Machine-learning estimates, not calculations

Ta2Se (001) [P4/nmm] on a NbTe2 (10-1) [C2/m] substrate
functional: estimated r2SCAN+rVV10
work of separation (WoS): 0.3 J/m2

Ni3Se2 (10-11) [R32] on an YPd3 (100) [Pm-3m] substrate
functional: estimated r2SCAN+rVV10
work of separation (WoS): 2.37 J/m2

Y5Ge3 (0001) [P63/mcm] on a NbN (10-10) [P-6m2] substrate
functional: estimated r2SCAN+rVV10
work of separation (WoS): 2.29 J/m2

Sb (0001) [R-3m] on a Ga (100) [Cmce] substrate
functional: estimated r2SCAN+rVV10
work of separation (WoS): 0.66 J/m2